Values estimated by a neural network for known or invented materials (not calculations)

We ran ML-RPBE on the (0001) surface of Al2PC (space group P63/mmc) and found that its CH3 adsorption energy (RPBE) is 0.27 eV.

We ran ML-r2SCAN+rVV10 with HSE06 band edges on Im-3m W(100) on F-43m ZnS(110), fit 2 (remark: this method failed a lab check) and found that its n-type Schottky barrier is 1.11 eV.

When Ce(111) on top of Ti-terminated TiB2(0001) is calculated with ML-r2SCAN+rVV10 (remark: this method failed a lab check), the reversible work per unit area to separate the interface into two free surfaces is 3.33 J m-2.

When intermetallic NbCo3 (space group Cmcm, no. 63) is calculated with ML-r2SCAN, quasi-harmonic to first order, the direction-averaged linear expansion coefficient αL(300 K) computed with the r2SCAN functional is 9.9 ppm/K.

We ran ML-r²SCAN on RbGaC9Te2 (space group R-3m) and found that its plasma energy is 3.35 eV.

When As in Ir at 400 K is calculated with ML-r²SCAN, the grain-boundary segregation free energy ΔG_seg is -1.17 eV.

When the (01-18) facet of AcPaC2 (actinium protactinium carbide) (space group R-3m, no. 166) is calculated with ML-r²SCAN, the γ_surf is 0.85 J m-2.

When intermetallic Ti3TaAl2 (space group P-3m1, no. 164) is calculated with ML-r²SCAN, the G-modulus is 72 GPa.

We ran ML-r²SCAN on the dilute limit of Si doping in A15 tungsten and found that its ΔH_sol (elemental solute reference) is 0.19 eV.

We ran ML-RPBE on the (201) facet of MnFe5B3 (manganese iron boride) (space group P4/mbm, no. 127) and found that its OOH adsorption energy (RPBE) is 2.57 eV.

When VPt2 on top of AlGaN2(10-10) is calculated with ML-r²SCAN, the areal energy density of the interface is 1.94 J m-2.

When NbIrGe (niobium iridium germanide) (space group R32, no. 155) (temperature: 300) is calculated with ML-r²SCAN, the direction-averaged phonon thermal conductivity of the isotopically pure crystal at 300 K from the Boltzmann transport equation with r2SCAN is 16.8 W m-1 K-1.